Calculated results with some random noise added

At the approximate HSE06 level, C on the O site next to Sr substituting for Hf in monoclinic HfO2 (space group P21/c) (remark: C_O–Sr_Hf(+4) may not be converged) shows a +4/+2 level, VBM-referenced of 2.27 eV.